Machine-learning estimates for known or invented materials (not calculations)

With ML-r²SCAN, we obtain for trigonal Sr7YbSb16 (P-3m1) a vibrational free energy (100 K) of 7.7 meV/atom.